Values estimated by a neural network (not calculations).

compound, space group, method, Debye temperature [K]
SrCa2CTe, C2/c, ML-r²SCAN, 280
Ba7Zr3Zn2F30, P-1, ML-r²SCAN, 315
Ca3Mg4Ga8Pd7Rh7, I4mm, ML-r²SCAN, 330
LaAgBiO, P4/nmm, ML-r²SCAN, 210
Co2MnTc9, P4/mmm, ML-r²SCAN, 470
LiScSnO4, Pnma, ML-r²SCAN, 562
CaPd4Bi2, P42/mnm, ML-r²SCAN, 179
CaLiGa2, Cmcm, ML-r²SCAN, 363
LaY10Pd2, Fmmm, ML-r²SCAN, 222
CaMg2Ag, Cmcm, ML-r²SCAN, 270
Sc2GaSb2, P63/mmc, ML-r²SCAN, 272
Mg3Ti6ZnGa2Pd12, P-1, ML-r²SCAN, 295
C8H10Br2LiN4O2, C2/c, ML-r2SCAN+rVV10, 268
Y3AlAs4, Cmmm, ML-r²SCAN, 355
Sr5LaN4, C2/m, ML-r²SCAN, 272
Ni2GaAlS5, P21, ML-r2SCAN+rVV10, 349
ScRhZn, P-6, ML-r²SCAN, 294
Ti2Co2IrPtZn2, P-4m2, ML-r²SCAN, 357
VIn14Cl7O20, I4cm, ML-r²SCAN, 347
ScTi2VCr2W2, F-43m, ML-r²SCAN, 334
MgZn4Te4Se, P-1, ML-r2SCAN+rVV10, 227
Ca4Ni5Ir15Pt4, Amm2, ML-r²SCAN, 327
Ir2Ga, C2/m, ML-r²SCAN, 350
CaZn3As3, Pm-3n, ML-r²SCAN, 181